At the ML model of a learned potential level, amorphous As35Si8Te38Se19 shows a mass density of 4.71 g cm⁻³.
At the ML model of a learned potential level, melt-quenched amorphous AsTeSe (atomic ratio As:Te:Se = 25:48:27) shows a mass density of 5.10 g cm⁻³.
At the ML model of a learned potential level, melt-quenched amorphous Sc–Si–La–O (17.9 at.% Sc, 13.4 at.% Si, 6 at.% La and 62.7 at.% O) shows a mass density of 3.83 g cm⁻³.
According to an ML model of a learned potential, melt-quenched amorphous GeSiSbTe (atomic ratio Ge:Si:Sb:Te = 27:20:7:46) has a mass density of 4.82 g cm⁻³.
At the ML model of a learned potential level, amorphous Sr58Si35La7 oxide shows a mass density of 4.05 g cm⁻³.
According to an ML model of a learned potential, melt-quenched amorphous SbTeSe (atomic ratio Sb:Te:Se = 57:35:8) has a mass density of 6.03 g cm⁻³.
According to an ML model of a learned potential, melt-quenched amorphous Sc–Si–Al–O (20.9 at.% Sc, 13.4 at.% Si, 3 at.% Al and 62.7 at.% O) has a mass density of 3.17 g cm⁻³.
According to an ML model of a learned potential, amorphous Y30Si29Al21La20 oxide has a mass density of 4.29 g cm⁻³.
According to an ML model of a learned potential, amorphous As38Si12Se50 has a mass density of 3.82 g cm⁻³.
At the ML model of a learned potential level, amorphous As32Sb10Se58 shows a mass density of 4.47 g cm⁻³.
At the ML model of a learned potential level, melt-quenched amorphous Si–Ta–Al–O–N (17.1 at.% Si, 13.2 at.% Ta, 5.3 at.% Al, 43.2 at.% O and 21.3 at.% N) shows a mass density of 4.79 g cm⁻³.
According to an ML model of a learned potential, melt-quenched amorphous Al–Si–Ti–O (23.9 at.% Al, 8.2 at.% Si, 5.2 at.% Ti and 62.7 at.% O) has a mass density of 2.88 g cm⁻³.
According to an ML model of a learned potential, melt-quenched amorphous Si–La–Ti–O (23.2 at.% Si, 10.5 at.% La, 1.4 at.% Ti and 64.9 at.% O) has a mass density of 3.57 g cm⁻³.
According to an ML model of a learned potential, melt-quenched amorphous Si–La–Ti–O–N (17.8 at.% Si, 17.4 at.% La, 4.4 at.% Ti, 40.5 at.% O and 19.9 at.% N) has a mass density of 4.71 g cm⁻³.
At the ML model of a learned potential level, amorphous Si60Al30Sr10 oxide shows a mass density of 2.58 g cm⁻³.
At the ML model of a learned potential level, melt-quenched amorphous SiAsSeS (atomic ratio Si:As:Se:S = 6:46:30:18) shows a mass density of 3.70 g cm⁻³.
According to an ML model of a learned potential, melt-quenched amorphous AsSbS (atomic ratio As:Sb:S = 38:9:53) has a mass density of 3.35 g cm⁻³.
According to an ML model of a learned potential, amorphous Se31Sb69 has a mass density of 5.80 g cm⁻³.
At the ML model of a learned potential level, amorphous Si76Ti16Sr8 oxide shows a mass density of 2.51 g cm⁻³.
According to an ML model of a learned potential, amorphous Sr49Ti41Si10 oxide has a mass density of 4.15 g cm⁻³.
At the ML model of a learned potential level, melt-quenched amorphous Ga–Al–Y–O (19.6 at.% Ga, 17.2 at.% Al, 3.2 at.% Y and 60 at.% O) shows a mass density of 3.85 g cm⁻³.
According to an ML model of a learned potential, melt-quenched amorphous Si–Y–Al–O–N (27.9 at.% Si, 7.9 at.% Y, 1.9 at.% Al, 46.1 at.% O and 16.2 at.% N) has a mass density of 3.16 g cm⁻³.
At the ML model of a learned potential level, melt-quenched amorphous GeAs (atomic ratio Ge:As = 21:79) shows a mass density of 4.66 g cm⁻³.
According to an ML model of a learned potential, amorphous Si51Re30Ta19 oxide has a mass density of 3.78 g cm⁻³.